Crystal & Space group & Theory & Constant-volume specific heat capacity at 298 K [J g⁻¹ K⁻¹] \\
\hline
TaNbWMo & C2/m, no. 12 & ML-r2SCAN & 0.169 \\